Properties predicted by machine learning for possibly hypothetical materials (not calculations)

Within ML-r²SCAN, LaHfO (space group P4/nmm) is found to have an enthalpy of formation of -2.0 eV per atom.
Hf4Co2Ga5 (space group P2/m) was studied in ML-r²SCAN, where its shear modulus equals 71 GPa.
the AlAs–Cd0.5625Mg0.4375S0.9375Te0.0625 heterointerface on a (001) Al0.9375Ga0.0625As0.375P0.625 substrate was studied in ML-HSE06+SOC (remark: this method failed a lab check), where its conduction band step from AlAs to Cd0.5625Mg0.4375S0.9375Te0.0625 equals -0.4 eV.
A (001)-oriented surface of PoSe3 (space group P2_1/m) was studied in ML-r2SCAN+rVV10, where its work function equals 5.1 eV.
the rhombohedral Al2O3(0001)/GeSb2Te4(0001) heterojunction was studied in ML-r2SCAN+rVV10 with HSE06 band edges, where its valence band step from GeSb2Te4 to Al2O3 equals -2.4 eV.
HfZr2N4 (space group C2) was studied in ML-r²SCAN, where its r2SCAN-calculated ε_inf equals 10.
Within ML-r²SCAN, Pd2AlSn (space group P4/mmm) is found to have a bulk elastic modulus of 133 GPa.
VB/β-Ga2O3(100) was studied in ML-r2SCAN with HSE06 band edges (remark: this method failed a lab check), where its n-type Schottky barrier height equals 0.1 eV.
PtGaSe (space group P2_1/c) was studied in ML-r2SCAN and r2SCAN+rVV10, where its ε(0) equals 27.
Zr3CuTe8 (space group P-6m2) was studied in ML-r2SCAN+D4, where its shear modulus equals 14 GPa.
The (010) surface of Ba3CaGe2 (space group Ibam) (from the bulk band edges) was studied in ML-HSE06, where its ionization potential equals 2.0 eV.
K4SrCaSn2Te8 (space group Pc) was studied in ML-r2SCAN+rVV10, where its shear modulus equals 9 GPa.